{"compound": "Al0.1875Ga0.8125As0.25Sb0.75/InP on a (001) AlP substrate", "method": "ML-HSE06+SOC", "remark": "this method failed a lab check", "electron barrier from the first layer into the second [eV]": -0.2}
{"compound": "amorphous Ta69Mo31 oxide", "method": "ML-r2SCAN with HSE06's shift", "remark": "a learned potential made the glass; this method failed a lab check", "estimated Tauc gap [eV]": 4.1}
{"compound": "amorphous Ho2O3/GaN stack", "method": "ML-r2SCAN with hybrid band edges", "remark": "a learned potential made the glass; this method failed a lab check; 4f levels left out", "electron barrier [eV]": 1.2}
{"compound": "amorphous Si0.5Y0.5O1.5N0.17/4H-SiC stack", "method": "ML-r2SCAN with hybrid band edges", "remark": "a learned potential made the glass; this method failed a lab check", "electron barrier [eV]": 1.5}